ML-HSE06+SOC gives Al0.3125Ga0.6875P/AlAs on InP(110) (remark: this method failed a lab check) a valence band step from AlAs to Al0.3125Ga0.6875P of 0.13 eV.

ML-r²SCAN with hybrid band edges gives amorphous Ti0.8La0.2O1.9 on InGaAs2 (remark: a learned potential made the glass; this method failed a lab check) a conduction band step from InGaAs2 to Ti0.8La0.2O1.9 of 1.70 eV.

ML-r²SCAN+D4 gives BiO8P2Sb (space group Cmcm, #63) a bulk modulus K of 67 GPa.

ML-HSE06 gives C9H6Mg2S (space group P1, #1) a predicted band-gap energy of 3.62 eV.

ML-r2SCAN gives F2IOSbSn (space group C2/c, #15) (remark: without LO-TO splitting) a highest Γ-point phonon frequency of 642 1/cm.

ML-r2SCAN predicts that the (201) face of NV3 (space group C2/m, #12) has an electron work function of 3.83 eV.

ML-HSE06 predicts that the (010) face of B4O5S (space group P1, #1) (from the bulk band edges) has a VBM depth below vacuum of 7.64 eV.

ML-r2SCAN predicts that RaMg6V4O17 (space group R-3m) has an elastic shear modulus of 57 GPa.

ML-r2SCAN gives a neutral vacancy on the vanadium sublattice (v_V) in TlVO3 (thallium metavanadate) (space group Pc, #7) (V-rich limit) a formation enthalpy of 10.56 eV.

ML-r2SCAN predicts that the (010) face of GdO3Sn (space group Pnma, #62) has a surface energy per unit area of 0.70 J/m².

ML-r²SCAN+rVV10 gives Si0.84B0.16O1.303N0.411 glass (remark: a learned potential made the glass) a modulus of elasticity of 90 GPa.

ML-r²SCAN+rVV10 predicts that a neutral vacancy on the S sublattice (V_S) in As2Li4S4Sr3Zn2 (space group P-3m1, #164) (S-rich limit) has a formation enthalpy of 5.46 eV.

ML-r²SCAN+rVV10 with HSE06 band edges gives the Si(110) (Fd-3m)/BaTiF6(10-10) (R-3m) interface a valence band step from BaTiF6 to Si of 5.75 eV.

ML-r²SCAN+rVV10 with HSE06 band edges gives Ni(001) on PbF2(111) (fluorite structure) a Schottky barrier Φ_n of 2.37 eV.

ML-RPBE gives the (013) face of BeRb2Se4Ti (space group Fddd, #70) a RPBE E_ad(OH) of 0.64 eV.

ML-HSE06+D3 gives KGd(CO3)2 (space group Pmc21) a static ε_r of 7.9.

ML-r2SCAN gives the interface between crystalline AlMo and amorphous ZrO2, with 2 O/nm² at the interface (remark: a learned potential made the glass; this method failed a lab check) a WF_eff of 3.84 eV.

ML-PBEsol+U gives Ca4O8RuTi (space group Cmmm, #65) a static ε_r of 29.7.

ML-r2SCAN gives Al3GaSi4Y2 (space group P-6m2, #187) a Drude plasma frequency of 4.75 eV.

ML-r²SCAN+rVV10 with HSE06 band edges gives the WSSe monolayer (Se side down)/TiTe2 interface (remark: this method failed a lab check) a Schottky barrier Φ_n of 1.63 eV.

ML-r²SCAN+rVV10 predicts that (MgO)0.622(Al2O3)0.111(SiO2)0.156(GeO2)0.111 glass (remark: a learned potential made the glass) has a modulus of elasticity of 116 GPa.

ML-r²SCAN+rVV10 predicts that the (301) surface of POI2Br (space group C2/m) has a VBM depth below vacuum of 6.36 eV.

ML-r2SCAN predicts that a neutral vacancy on the N sublattice (V_N) in NRhSr6 (space group C2/m, #12) (N-rich limit) has a formation enthalpy of 1.97 eV.

ML-HSE06 predicts that BaLaO13Si3Y3 (space group P63, #173) has an electronic part of the relative permittivity (ε_el) of 3.31.

ML-r2SCAN predicts that the (201) face of As10HgSi5Zn4 (space group C2, #5) has a surface energy per unit area of 0.72 J/m².

ML-r2SCAN predicts that Be5Au in contact with Si(111), with interfacial Ca has an interfacial energy σ of 0.51 J/m².

ML-r2SCAN predicts that AlC4LiN8Sr2 (space group C2/c, #15) has an electronic part of the relative permittivity (ε_el) of 3.26.

ML-r²SCAN+U gives Cr3F7H14Mn3 (space group Pna21, #33) a bulk modulus K of 52 GPa.

ML-r2SCAN gives a neutral vacancy on the Sn sublattice (V_Sn) in In2SnTi (space group P2/m, #10) (Sn-rich limit) a formation enthalpy of 0.72 eV.

ML-r²SCAN+rVV10 predicts that the BiOI monolayer/W(111) interface has a work of adhesion W_adh for rigid separation of 0.90 J/m².

ML-r2SCAN gives the (001) face of O6SbTaTi (space group P-1, #2) a VBM depth below vacuum of 6.18 eV.

ML-HSE06 gives As on N's site in Mg2InSbN4 (space group Pmn21) (remark: further charges may be stable) a (0/1+) defect level above the top of the valence band of 0.78 eV.